ML estimates (not calculations):

ML-r2SCAN+rVV10 run on (10-1)-oriented monoclinic BaAgInTe3 surface [No. 11], from the bulk band edges finished: valence band maximum below the vacuum level = 4.1 eV
ML-DFT (r2SCAN) run on Ca4P6ON12 [I-43m], (100) surface, from the bulk band edges finished: valence band maximum below the vacuum level = 5.4 eV